{"compound": "Bi-doped Ag at 600 K", "method": "ML-r2SCAN meta-GGA", "free energy of grain boundary segregation [eV]": -0.33}
{"compound": "Al-doped Ta at 750 K", "method": "ML-r2SCAN meta-GGA", "free energy of grain boundary segregation [eV]": -0.62}
{"compound": "Mn in Ni at 500 K", "method": "ML-r2SCAN meta-GGA", "free energy of grain boundary segregation [eV]": -0.22}
{"compound": "La-doped Pd at 600 K", "method": "ML-r2SCAN meta-GGA", "free energy of grain boundary segregation [eV]": -0.94}